Approximate values from a learned model (not calculations)

formula & space group & functional & result \\
\hline
Rh₉Sn₂Te & #123 & ML-DFT (r2SCAN) & states at Fermi level with spin-orbit coupling 0.66 per eV per atom \\
AlFe₂ & #139 & ML-DFT (r2SCAN) & unscreened plasma energy of free electrons 5.74 eV \\